Formula	Symmetry	System	Method	E_mig [eV]
Na₂MgSiTe₄	I4̄2m, No. 121	Na vacancy (v_{Na}) diffusion, ion charge: 1, path: the easiest	ML-r2SCAN+rVV10 on a learned potential's paths	0.4
La₃Ag₂Sc	Cmmm, No. 65	La vacancy (v_{La}) diffusion, path: the easiest	ML-r2SCAN on a learned potential's paths	0.4